Learned estimates of DFT results for possibly hypothetical materials (not first-principles results)

[ML-DFT-PBEsol] WZrHf2CsO10 in Fd-3m, no. 227: compression modulus = 173 GPa
[ML-HSE06 with spin–orbit coupling] InAs0.75P0.25/In0.125Al0.875As0.375Sb0.625 on GaAs(001) (remark: this method failed a lab check): conduction band offset ΔE_c (positive if lower in the first layer) = 0.6 eV
[ML-HSE06, on the structure from r2SCAN] In2Pr4Se9 in C2/m: ε_∞ (HSE06) = 7.4
[ML-r2SCAN+rVV10] amorphous Ge0.49Se0.32S0.19 (remark: a learned potential made the glass): E_form = -0.1 eV/atom
[ML-DFT-r2SCAN] crystalline Ir3Ag on a-Al2O3, with 7 O/nm² at the interface (remark: a learned potential made the glass; this method failed a lab check): Φ_m,eff = 6.3 eV
[ML-r2SCAN+rVV10 with HSE06 band edges] Mn3La2BaSb2S10 in Pnnm, no. 58, sulfur antisite on the barium site (remark: further charges may be stable): donor level (0/1+) above E_v = 0.3 eV
[ML-DFT-r2SCAN] W2PdFe29Al2Ta2 in P-3m1, no. 164: compression modulus = 177 GPa
[ML-DFT-r2SCAN] Cu3AsSb4 in I-42m, no. 121, neutral antimony-site vacancy, in the antimony-rich limit: ΔE_f = 1.0 eV
[ML-r2SCAN with HSE06 band edges] ZrRhAlO5 in Pbca, no. 61, zinc substitutional on zirconium, in the growth regime where the defect forms most readily (remark: further charges may be stable): formation energy with the Fermi level at midgap = 0.7 eV
[ML-r2SCAN with HSE06 band edges] YGa2 deposited on AlP(001) (remark: this method failed a lab check): n-type Schottky barrier height = 0.4 eV
[ML-DFT-r2SCAN] AlSr3P3 in P6_3/mmc, no. 194: κ_L (avg., isotopically pure, 300 K, r2SCAN-BTE) = 2.7 W/mK
[ML-DFT-r2SCAN] LaLi2Ni15 in C2/c: shear modulus = 70 GPa
[ML-DFT-r2SCAN] GaAg2Ca4 in R-3m, no. 166: bulk resistivity at room temperature = 36 μΩ cm
[ML-DFT-r2SCAN] CsSbClBr3 in I-42m: hole effective mass = 0.4 m₀
[ML-r2SCAN on a learned potential's paths] Ag4Pr2Sc in Immm, no. 71, silver diffusion via vacancies, path: the easiest: migration energy ΔE_m = 0.5 eV
[ML-DFT-r2SCAN] Ge2ClH3(100) slab in P2_13, no. 198: γ_surf = 0.1 J/m2
[ML-r2SCAN+rVV10 with HSE06 band edges] CrNaP2S7 in C2, no. 5, native sulfur interstitial (remark: further charges may be stable): donor level (0/1+) above E_v = 0.7 eV
[ML-DFT-HSE06] Li6MgTe4 in R-3m, neutral Te vacancy, Te-rich: ΔE_f = 4.0 eV
[ML-r2SCAN+rVV10] BL TiNbS4 (remark: this method failed a lab check): work of separation W_sep = 0.35 J/m2
[ML-r2SCAN, quasi-harmonic to first order] BeCoSi in Aea2, no. 41: direction-averaged linear expansion coefficient α_L(300 K) computed with the r2SCAN functional = 9 10⁻⁶/K
[ML-r2SCAN with HSE06's shift] amorphous Te0.54Si0.23Ge0.18In0.05 (remark: a learned potential made the glass; this method failed a lab check): estimated Tauc gap energy E_T = 0.8 eV
[ML-r2SCAN+U] CaV2O9Sb2 in Amm2, no. 38: shear modulus = 34 GPa
[ML-r2SCAN+rVV10] Ga6Se3S2 in R-3m, no. 166, at T = 300 K: k_L (no isotope scattering) = 5 W/mK
[ML-DFT-r2SCAN] amorphous Si0.55P0.32B0.13 (remark: a learned potential made the glass): E_form = 0.1 eV/atom
[ML-DFT-r2SCAN] HfZnAg2Se4(010) slab in Pc, no. 7: adsorption energy E_ads of C at the r2SCAN level = 4.7 eV
[ML-DFT-PBEsol] Au2RuY7O9 in C2/m, no. 12: bulk resistivity at room temperature = 49 μΩ cm
[ML-r2SCAN with HSE06 band edges] Ti2Cu3 deposited on GaSb(100) (remark: this method failed a lab check): n-type Schottky barrier height = 0.3 eV
[ML-DFT-HSE06] V2AgLiTe3 in Cm, no. 8: estimated VBM–CBM gap = 1.5 eV
[ML-DFT-HSE06] AgF2·2H2O in Pna21: estimated VBM–CBM gap = 2.9 eV
[ML-r2SCAN+rVV10] InPSe2S2 in P-1, at 300 K: k_L (no isotope scattering) = 2.0 W/mK
[ML-DFT-r2SCAN] SrB12O19 in P6_3mc, no. 186: average electron effective mass = 0.7 m₀
[ML-DFT-r2SCAN] Ba3Fe on amorphous Al2O3 (remark: a learned potential made the glass; this method failed a lab check): Φ_m,eff = 3.3 eV